# A fitted model's guesses for materials that may not exist (not first-principles results)

## yttrium nickel silicide (YNi4Si) (Cmmm, orthorhombic)
ML-r2SCAN results
remark: probably metallic, and in good metals electrons carry most of the heat
amorphous limit of the lattice thermal conductivity: 1.25 W/(m K)

## S12H18Mn3N4O18 (P-1)
ML-r²SCAN+U+rVV10 results
amorphous limit of the lattice thermal conductivity: 0.92 W/(m K)

## intermetallic Fe3ScAu4 (Pmmm, orthorhombic)
ML-r2SCAN results
remark: probably metallic, and in good metals electrons carry most of the heat
amorphous limit of the lattice thermal conductivity: 0.646 W/(m K)

## indium chromium molybdenum oxide (InCrMoO6) (P-31c, trigonal)
ML-r²SCAN+U results
amorphous limit of the lattice thermal conductivity: 1.61 W/(m K)